Ir deposited on 6H-SiC(0001); ML-r²SCAN with HSE06 band edges (remark: this method failed a lab check); electron barrier: 1.98 eV
WN deposited on InGaAs2(001); ML-r²SCAN with HSE06 band edges (remark: this method failed a lab check); electron barrier: -0.22 eV
Ti2Pd deposited on InAlP2(001); ML-r²SCAN with HSE06 band edges (remark: this method failed a lab check); electron barrier: 0.97 eV
Mg deposited on ZnO(10-10); ML-r²SCAN with HSE06 band edges (remark: this method failed a lab check); electron barrier: -0.22 eV
PdSn3 on ZnS(110); ML-r²SCAN with HSE06 band edges (remark: this method failed a lab check); electron barrier: 1.52 eV
Fe3Ge on AlGaN2(0001); ML-r²SCAN with HSE06 band edges (remark: this method failed a lab check); electron barrier: 1.86 eV
LaRh3 deposited on InAlAs2(001); ML-r²SCAN with HSE06 band edges (remark: this method failed a lab check); electron barrier: 0.35 eV
ZrRuSi on ZnTe(001); ML-r²SCAN with HSE06 band edges (remark: this method failed a lab check); electron barrier: 1.30 eV